crystal; symmetry; system; method; remark; result
Ag2CoTi2S6; No. 12; (100) slab, from the bulk band edges; ML-DFT-HSE06; -; ionization potential (IP) 6.12 eV
Cr (110) on a Pb-terminated PbTiO3 (100) substrate; -; -; ML-r2SCAN+rVV10 with HSE06 band edges; -; n-SBH 0.63 eV
BaZnO2; No. 152; Na_{Zn}; ML-r2SCAN with HSE06 band edges; further charges may be stable; (0/1-) thermodynamic transition level above the valence band edge 0.81 eV
non-crystalline Al0.49Hf0.26La0.25O1.63; -; -; ML-r2SCAN+rVV10; a learned potential made the glass; volumetric mass density 5.87 g cm⁻³
ScGaZrO5; No. 15; -; ML-DFT-HSE06; -; electronic part of the relative permittivity (ε_el) 3.76
AlSi3HSeS10; No. 8; -; ML-DFT-r2SCAN; -; directionally averaged lattice thermal conductivity κ_l at 300 K for a monoisotopic composition (Peierls–Boltzmann equation, r2SCAN) 1.96 W m⁻¹ K⁻¹
Ba0.5Sr0.5Sn0.25Ge0.75O3/KNbO3 heterojunction on Ba0.5Pb0.5Hf0.5Ti0.5O3(001); -; -; an ML model of a dielectric-dependent hybrid with spin–orbit coupling; this method failed a lab check; ΔE_v (first layer relative to the second layer) 0.04 eV
CoMn2Ga3; No. 164; (11-20) slab; ML-RPBE; -; RPBE-calculated adsorption energy E_ads for HCOO -1.10 eV
Fe (110) on a Ni2Si (210) substrate; -; -; ML-r2SCAN+rVV10; this method failed a lab check; work of separation 4.36 J m⁻²
MgGa2O4; No. 91; N_{O}; ML-r2SCAN with HSE06 band edges; further charges may be stable; (1+/0) thermodynamic transition level above the valence band edge 1.35 eV
In0.5Al0.3125Ga0.1875As/In0.1875Al0.8125As0.6875Sb0.3125 heterojunction on InP(001); -; -; ML-HSE06 with spin–orbit coupling; this method failed a lab check; ΔE_v (first layer relative to the second layer) -0.12 eV
Ru6AsSb; Pm-3; -; ML-DFT-r2SCAN; -; intraband plasma frequency 3.88 eV
bilayer TaOI; -; -; ML-r2SCAN+rVV10; this method failed a lab check; work of separation 0.290 J m⁻²
W with K in solid solution (450 K); -; -; ML-DFT-r2SCAN; -; grain boundary segregation free energy -2.73 eV
Ba2Tl; C2/m; (110) surface; ML-DFT-r2SCAN; -; γ_surf 0.38 J m⁻²
U2Al3C4; No. 194; -; ML-DFT-r2SCAN; -; estimated energy band gap 0.00 eV